Machine-learning estimates, not calculations

Task: estimate the surrogate DFT-HSE06 result for the Mo(Hf)-W(Hf) complex in monoclinic hafnium oxide.
Answer: pair binding energy for Mo(Hf)^2+ + W(Hf)^2+ -> (Mo(Hf)–W(Hf))^4+ (positive if bound) -0.63 eV

Task: estimate the ML-predicted DFT-HSE06 result for the Mg(Si)-Zn(Si) complex in diamond cubic silicon.
Answer: pair binding energy for neutral pair from neutral constituents (positive if bound) 1.91 eV